Machine-learning estimates for possibly hypothetical materials (not simulated directly).

Q: What does ML-r2SCAN give for a film of PdSb on a-ZrO2 (remark: a learned potential made the glass; this method failed a lab check)?
A: The eWF is 4.69 eV.

Task: estimate the ML-r2SCAN+rVV10 result for AgTaSe3 (Cmcm, no. 63).
Answer: rigidity modulus 33.2 GPa

Task: estimate the ML-r2SCAN result for Rb2Gd4P4S9 (C2/m, no. 12).
Answer: hole mass 1.94 m_0

Task: estimate the ML-r2SCAN result for MoMnIrSi (F-43m, no. 216).
Answer: intraband plasma frequency 2.45 eV

Task: estimate the ML-r2SCAN with HSE06 band edges result for the Ti3Pd5/In2AsP (001) interface (remark: this method failed a lab check).
Answer: φBn -0.02 eV

Task: estimate the ML-HSE06 result for the Cu3TaS4(100) surface (P-43m, no. 215) (from the bulk band edges).
Answer: valence band maximum below the vacuum level 5.20 eV

Q: What does ML-r2SCAN give for SrCaYBiO6 (P21, no. 4)?
A: The B0 is 129 GPa.

Q: What does ML-r2SCAN+rVV10 give for Ti (0001)/1L-GeS?
A: The work of separation without relaxation is 5.53 J m-2.

Task: estimate the ML-r2SCAN+rVV10 result for CsMg3Sc3In2Cl18 (P-31c, no. 163).
Answer: hole mass 3.22 m_0

Task: estimate the ML-r2SCAN+rVV10 result for non-crystalline Al0.64Zr0.36Ox (remark: a learned potential made the glass).
Answer: E_form -3.39 eV atom⁻¹

Q: What does ML-r2SCAN with HSE06's shift give for non-crystalline Hf0.53Sr0.31La0.16Ox (remark: a learned potential made the glass; this method failed a lab check)?
A: The predicted Tauc gap energy ET is 5.42 eV.

Task: estimate the ML-r2SCAN with HSE06's shift result for non-crystalline In–As–Se (13 at.% In, 19 at.% As and 68 at.% Se) (remark: a learned potential made the glass; this method failed a lab check).
Answer: predicted Tauc gap energy ET 1.45 eV

Task: estimate the ML-r2SCAN on a learned potential's paths result for migration of the Hf vacancy in Zr2Hf4In3N3 (C2/c, no. 15) (path: the easiest).
Answer: Em 3.33 eV

Q: What does ML-r2SCAN+rVV10 give for non-crystalline B0.66Si0.28Ta0.06Ox (remark: a learned potential made the glass)?
A: The density (d) is 2.37 g/cm3.

Task: estimate the ML-r2SCAN result for Li2Ga2HfSe6 (Fdd2, no. 43).
Answer: electron band mass 0.87 m_0

Task: estimate the ML-r2SCAN with HSE06 band edges result for Bi replacing Si in Si3N4 (P31c, no. 159) (remark: further charges may be stable).
Answer: acceptor ionization energy (0/−) 2.20 eV

Task: estimate the ML model of a dielectric-dependent hybrid with spin–orbit coupling result for KNbO3/Ba0.5Sr0.5ZrO3 on SrHfO3(001) (remark: this method failed a lab check).
Answer: band offset CBM(Ba0.5Sr0.5ZrO3) − CBM(KNbO3) 2.23 eV

Q: What does ML-RPBE give for the TmIr2Sn2(001) surface (I4/mmm, no. 139)?
A: The OH adsorption energy (RPBE) is -0.98 eV.

Q: What does ML-r2SCAN give for the IrO2/Si (111) interface?
A: The energy per unit interface area is -5.68 J m-2.

Q: What does ML-r2SCAN give for non-crystalline Sr0.56Al0.21Si0.12Ta0.11Ox (remark: a learned potential made the glass)?
A: The predicted gap with tail states is 3.92 eV.

Task: estimate the ML-r2SCAN+rVV10 result for non-crystalline Ta0.34Al0.28W0.19Zn0.19Ox (remark: a learned potential made the glass).
Answer: E_form -2.69 eV atom⁻¹

Task: estimate the ML model of a dielectric-dependent hybrid with spin–orbit coupling result for the PbTiO3/LaScO3 heterojunction on a (001) Sr0.5Ca0.5HfO3 substrate (remark: this method failed a lab check).
Answer: band offset CBM(LaScO3) − CBM(PbTiO3) 2.82 eV

Task: estimate the ML-HSE06 with spin–orbit coupling result for the InGaP (In content 68.75%)/In0.25Al0.75As0.375Sb0.625 heterojunction on a (001) GaAs substrate (remark: this method failed a lab check).
Answer: band offset VBM(In0.6875Ga0.3125P) − VBM(In0.25Al0.75As0.375Sb0.625) -0.99 eV

Task: estimate the ML-r2SCAN result for non-crystalline Zn–Ge–Si–Se (10 at.% Zn, 19 at.% Ge, 42 at.% Si and 29 at.% Se) (remark: a learned potential made the glass).
Answer: static k value 14.2

Q: What does ML-r2SCAN give for the As2Te2O9(0001) surface (R-3c, no. 167)?
A: The valence band maximum below the vacuum level is 5.96 eV.

Task: estimate the ML-r2SCAN result for the Tc2O(100) surface (Pnnm, no. 58).
Answer: work function φ 5.12 eV

Task: estimate the ML-r2SCAN result for the (010) surface of LaAlZn (Cmmm).
Answer: surface energy 0.94 J m-2

Q: What does ML-r2SCAN give for Sr3Ni7B2 (R-3m, no. 166)?
A: The bulk resistivity at room temperature is 26.5 μΩ·cm.

Task: estimate the ML-r2SCAN result for non-crystalline Ga-Bi-O-N (cation ratio Ga:Bi = 75:25, N/(N+O) = 0.5) (remark: a learned potential made the glass).
Answer: static k value 17.0

Task: estimate the ML-r2SCAN result for non-crystalline Si-Ta-Y-O-N (cation ratio Si:Ta:Y = 62:25:13, N/(N+O) = 0.11) (remark: a learned potential made the glass).
Answer: E_form -2.79 eV atom⁻¹

Q: What does ML-r2SCAN give for CaGeCl6 (R-3, no. 148)?
A: The ε(0) is 6.01.

Task: estimate the ML model of a dielectric-dependent hybrid with spin–orbit coupling result for the β-AlGaO3/β-Al0.5In0.25Ga1.25O3 heterojunction on a (010) β-In0.25Ga1.75O3 substrate (remark: this method failed a lab check).
Answer: band offset VBM(β-AlGaO3) − VBM(β-Al0.5In0.25Ga1.25O3) -0.08 eV